These calculated values have been blurred a little, so none is exact

Formula & Case & Functional & Binding energy for all-neutral constituents [eV] \\
\hline
wurtzite GaN & first-neighbour pair formed by one P atom in place of a host N atom and an interstitial H atom & approximate HSE06 & -0.16 \\